Estimates for ideal, clean interfaces

Fm-3m PtIn2(111) on Pnma ZrPtGe(100) by ML-predicted r2SCAN+rVV10 -> work of separation W_sep 2.59 J m-2
V8N(100) (P42/mnm)/CoSi2(110) (Fm-3m) interface by ML-predicted r2SCAN+rVV10 -> work of separation W_sep 4.89 J m-2
ZrMo2(110) (Fd-3m)/ThSe2(101) (Pnma) interface by ML-predicted r2SCAN+rVV10 (remark: this method failed a lab check: work of separation) -> work of separation W_sep 1.91 J m-2
HfMo2(100) (Fd-3m)/Li(100) (Im-3m) interface by ML-predicted r2SCAN+rVV10 -> work of separation W_sep 2.24 J m-2
Bi(0001) (R-3m)/Bi2GeO5(100) (Cmc21) interface by ML-predicted r2SCAN+rVV10 (remark: this method failed a lab check: work of separation) -> work of separation W_sep 0.25 J m-2
FeAl6(001) (Cmcm)/AgCu2PS4(010) (Pmn21) interface by ML-predicted r2SCAN+rVV10 (remark: this method failed a lab check: work of separation) -> work of separation W_sep 1.5 J m-2
P4/mmm NbRu(101) on R-3m PdCoO2(0001) by ML-predicted r2SCAN+rVV10 -> work of separation W_sep 5.62 J m-2
Au(111) (Fm-3m)/NdGa2(0001) (P6/mmm) interface by ML-predicted r2SCAN+rVV10 -> work of separation W_sep 2.76 J m-2
BN(0001) (P63/mmc)/NaI(100) (Fm-3m) interface by ML-predicted r2SCAN+rVV10 -> work of separation W_sep 0.23 J m-2
SrGd2O4(100) (Pnma)/CrGeTe3(0001) (R-3) interface by ML-predicted r2SCAN+rVV10 -> work of separation W_sep 0.42 J m-2
Pm-3n Nb3Sn(100) on Pm-3m AuZn(111) by ML-predicted r2SCAN+rVV10 -> work of separation W_sep 3.26 J m-2
YbIn(100) (Pm-3m)/SrNb4O6(001) (P4/mmm) interface by ML-predicted r2SCAN+rVV10 -> work of separation W_sep 1.82 J m-2
R-3m Sr3P2O8(01-15) on Pmc21 AlGaN2(010) [wurtzite (10-10)] by ML-predicted r2SCAN+rVV10 -> work of separation W_sep 1.07 J m-2
Ir2P(100) (Fm-3m)/SrTiO3(100) (Pm-3m) interface by ML-predicted r2SCAN+rVV10 (remark: this method failed a lab check: work of separation) -> work of separation W_sep 3.48 J m-2
YPt2(110) (Fd-3m)/NdRhO3(100) (Pnma) interface by ML-predicted r2SCAN+rVV10 (remark: this method failed a lab check: work of separation) -> work of separation W_sep 3.51 J m-2
P42/mnm V8N(100) on Fm-3m Ni(111) by ML-predicted r2SCAN+rVV10 -> work of separation W_sep 5.43 J m-2
CoSn2(110) (I4/mcm)/LaAlO3(10-14) (R-3c) interface by ML-predicted r2SCAN+rVV10 (remark: this method failed a lab check: work of separation) -> work of separation W_sep 0.87 J m-2
TbZn(110) (Pm-3m)/Nb3B4(101) (Immm) interface by ML-predicted r2SCAN+rVV10 -> work of separation W_sep 3.45 J m-2
I-42d AgGaTe2(110) on Fm-3m RbI(100) by ML-predicted r2SCAN+rVV10 -> work of separation W_sep 0.18 J m-2
GaF3(0001) (R-3c)/NiBr2(0001) (R-3m) interface by ML-predicted r2SCAN+rVV10 -> work of separation W_sep 0.19 J m-2
La(111) in contact with Al2SiO5(001) (andalusite type) by ML-predicted r2SCAN+rVV10 (remark: this method failed a lab check: a work of adhesion's change between two substrates) -> work of separation W_sep 1.78 J m-2
TiGe2(010) (Fddd)/Al(111) (Fm-3m) interface by ML-predicted r2SCAN+rVV10 -> work of separation W_sep 2.03 J m-2
Cu2SnTe3(101) (Imm2)/MoP2(021) (Cmc21) interface by ML-predicted r2SCAN+rVV10 -> work of separation W_sep 1.24 J m-2